According to ML-r2SCAN meta-GGA, a FeTa16Tm48Li7(21-30) slab [P63mc, hexagonal] has a work function of 3.08 eV. According to ML-r2SCAN meta-GGA, Na6ReN4 [P42/nmc] has a bulk modulus of 45.2 GPa. According to ML-r2SCAN meta-GGA, a VSrO3Br(001) slab [Pnma, orthorhombic] (from the bulk band edges) has an ionization energy of 7.56 eV. According to ML-r2SCAN meta-GGA, the (111) surface of Cd2Sn3O8 [P1] has an adsorption energy of CO by r2SCAN of -0.73 eV. At the ML-r2SCAN meta-GGA level, Ru11Co6Ga6Ta3 [Cm, monoclinic] shows an estimated band gap of 0.00 eV. At the ML-r2SCAN meta-GGA level, SrCaBe4VSb3Ru3 [Fm-3m, cubic] shows a shear modulus of 48.2 GPa. According to ML-r²SCAN+rVV10, AsF5 (arsenic pentafluoride) [C2/c, monoclinic] has a bulk modulus of 16.7 GPa. At the ML-GGA-PBEsol level, the (331) surface of TlSe (thallium monoselenide) [Fm-3m, cubic] shows a surface energy of 0.28 J/m2.